Estimated by a model fitted to DFT

| Formula | Method | Remark | Result |
|---|---|---|---|
| Fm-3m Pt(110) on Pnma LaAsTe(101) | ML-predicted r2SCAN+rVV10 | this method failed a lab check: work of separation | separation work 2.37 J/m² |
| cubic ThGe(100) on orthorhombic PtGeSe(010) | ML-predicted r2SCAN+rVV10 | this method failed a lab check: work of separation | separation work 1.4 J/m² |
| cubic LaS(100) on tetragonal V₃B₂(201) | ML-predicted r2SCAN+rVV10 | - | separation work 2.12 J/m² |
| tetragonal TiH₂(101) on rhombohedral Ti₈C₅(01-12) | ML-predicted r2SCAN+rVV10 | - | separation work 2.52 J/m² |
| I4/mcm W5Si3(110) on P-6m2 WC(11-20) | ML-predicted r2SCAN+rVV10 | - | separation work 4.81 J/m² |
| cubic LaPt₂(100) on hexagonal Ti₂GaN(0001) | ML-predicted r2SCAN+rVV10 | - | separation work 3.82 J/m² |
| Pt(001) bonded to WSi-terminated W₅Si₃(110) (W5Si3 structure) | ML-predicted r2SCAN+rVV10 | this method has passed no lab check, and failed one on pairs that react | ideal work of separation (W_sep) 5.38 J/m² |
| hexagonal YbSi₂(10-11) on cubic HfC(100) | ML-predicted r2SCAN+rVV10 | - | separation work 1.62 J/m² |